According to ML-r2SCAN+rVV10, Sr6AuC [C2/m] has an estimated band-gap energy (incl. SOC) of 0.00 eV.
At the ML-r2SCAN+U level, MnGeCl3 [#51] shows an elastic stiffness C11 of 36 GPa.